Note: every value here is a machine-learned estimate of the named method's result; none was calculated or measured. Some random noise has been added.

The ML-estimated r²SCAN solute segregation energy (energy with the dopant at its preferred interface site less that with it in the semiconductor) for a single Sn atom replacing Si at the plane of contact between Hf0.7Ga0.3O1.85 and SiGe3(001) (remark: an idealized interface; a learned potential made the glass) is about 0.1 eV.
For the hafnium monosilicide/germanium(110) heterointerface hosting Ga at a site normally held by Ge (remark: an idealized interface), the dopant segregation energy (positive if the dopant prefers the semiconductor interior to every interface site) at the ML-estimated r²SCAN level of theory is -0.78 eV.
Note on a C_N-Te_N pair in beta-trisilicon tetranitride: association energy (positive = bound) for neutral pair from neutral constituents with ML-estimated HSE is 4.3 eV.
We report the ML-estimated r2SCAN+rVV10 relaxed separation work for iridium(111) on wurtzite-structured gallium nitride (10-10) with H at an areal density of 2.0 nm^-2 trapped beneath the film (remark: this method failed its lab check) as 2.0 J/m^2.
The ML-estimated HSE prediction for the complex binding energy (energy cost of separating the pair) for neutral defects of $\mathrm{F_{i}}$–$\mathrm{Si_{P}}$ in GaP (gallium(III) phosphide) is 1.39 eV.
Applied to the defect in diamond-cubic Ge (Fd-3m) made by adding an extra Zr atom between lattice sites to a vacancy decorated with four S on adjacent substitutional sites (remark: all defects neutral), ML-estimated HSE gives the interstitial-to-cluster binding energy as 3.1 eV.
For reference, the ML-estimated HSE binding energy (positive if they attract) (between neutral defects) for an In_Ga-Se_P pair in zincblende gallium phosphide is 0.5 eV.
When the complex formed when an extra Cu atom between lattice sites joins a vacancy whose nearest neighbours include four Bi in Ge is treated with ML-estimated HSE, the interstitial trapping energy (energy before capture minus energy after, neutral charge states throughout) is 0.91 eV.
Property: binding energy (positive if they attract) (between neutral defects); system: the Se_O-Cu_i associate in alpha-quartz SiO2 (P3221); ML-estimated HSE value: about 0.3 eV.
ML-estimated HSE | a substitutional Cl impurity at the O site paired with a Cl interstitial in tetragonal SrTiO3 (I4/mcm) | E_bind for neutral defects (> 0 is attractive) | about 2.48 eV
This section concerns interstitial S at the interface of HfRh (relaxed from COD 1522742) on silicon(001) (remark: an idealized interface), whose segregation energy (energy change on moving the dopant from inside the semiconductor to its most stable interface site) in ML-estimated r²SCAN is -2.25 eV.
The ML-estimated r²SCAN number for the best-site segregation energy (interface minus semiconductor interior) of an extra B atom between lattice sites at the interface of scandium monosilicide (CrB type) on silicon(111) (remark: an idealized interface) is -3.7 eV.
